crystal; space group; case; method; remark; result
Au3 B3 Fe1 In1 Zr6; #36; -; ML-r2SCAN; -; shear modulus μ 65 GPa
cubic HfO2(110) deposited on rhombohedral CaPtF6(01-12); -; -; ML-r2SCAN+rVV10 with HSE06 band edges; -; valence-band edge of HfO2 above that of CaPtF6 1.2 eV
amorphous (Al2O3)0.392(La2O3)0.208(TiO2)0.4; -; -; ML-r2SCAN+rVV10; a learned potential made the glass; mass per unit volume 4.4 g/cc
amorphous Si0.96Y0.04O1.57N0.28; -; -; an ML model of a learned potential; -; density (d) 2.5 g/cc
B1 In1 N2; #26; V(N)[0] center, N-rich regime; ML-r2SCAN; -; E_form 1.8 eV
crystalline Pd3Mo/ZrO2, interfacial oxygen 4.5 nm⁻²; -; -; ML-r2SCAN; a learned potential made the glass; work of separation with slabs frozen at the interface geometry 2.7 J m-2
amorphous SiO2–HfO2 (58 mol% SiO2, 42 mol% HfO2); -; -; ML-r2SCAN; a learned potential made the glass; DC dielectric constant 8
Ca(111) bonded to B-terminated W2B(001) (CuAl2 type); -; -; ML-r2SCAN+rVV10; this method failed a lab check; W_sep 2.4 J m-2
Ti(0001)–1L-HfSe2 interface; -; -; ML-r2SCAN+rVV10; -; unrelaxed interfacial cleavage energy 2.3 J m-2
Al(001) on LaAlO3(10−14) (rhombohedral perovskite structure); -; -; ML-r2SCAN+rVV10 with HSE06 band edges; -; n-type Schottky barrier height 1.0 eV
ordered Sr1.5Ca2.5LaIn6As8; #164; -; ML-r2SCAN+rVV10; -; orientation-averaged linear expansion coefficient α(300 K) 11 ppm/°C
dysprosium thulium germanide Dy2Tm3Ge4; #225; -; ML-r2SCAN; -; bulk modulus B 73 GPa
Sr6Ag23Pd; Fm-3m; -; ML-r2SCAN, quasi-harmonic to first order; -; mean linear thermal expansion coefficient at room temperature from r2SCAN 20 ppm/°C
amorphous Zr0.58Y0.23Al0.19O0.3N; -; -; ML-r2SCAN with HSE06's shift; "a learned potential made the glass; this method failed a lab check"; estimated Tauc gap 2.9 eV
calcium stannate; #221; V(O)[0] center, O-rich regime; ML-r2SCAN; -; E_form 4.0 eV
Cu2SiO3; Cmc21; -; ML-r2SCAN; -; E_form -1.6 eV/atom
junction between Ga0.75Al0.25As and AlAs0.375P0.5625Sb0.0625 grown on GaAs(110); -; -; ML-HSE06 + SOC; this method failed a lab check; conduction-band edge of AlAs0.375P0.5625Sb0.0625 above that of Al0.25Ga0.75As -0.3 eV
orthorhombic Pd7Se4(010) on top of simple cubic Po(100); -; -; ML-r2SCAN+rVV10; this method failed a lab check; W_sep 1.4 J m-2
amorphous In69W20Nb11 oxide; -; -; ML-r2SCAN with HSE06's shift; "a learned potential made the glass; this method failed a lab check"; estimated Tauc gap 3.6 eV
Lu3Ga5O12; Ia-3d; Hf on Lu's site; ML-DD-RSH-CAM; further charges may be stable; charge-state transition level (0/+) referenced to the VBM 6.2 eV
O6 Si1 Sr1 Te1; #149; N(O) center; ML-HSE06; further charges may be stable; charge-state transition level (-/0) referenced to the VBM 3.1 eV
monoclinic LaNbO4(010) contacted by cubic LuPd(110); -; -; ML-r2SCAN+rVV10 with HSE06 band edges; this method failed a lab check; n-type Schottky barrier height 0.5 eV
CsBa2SrLi2Ga3F18; P-1; -; ML-r2SCAN; -; E_form -3.4 eV/atom
amorphous Si72Ni28 oxide; -; -; ML-r2SCAN; a learned potential made the glass; DC dielectric constant 4.9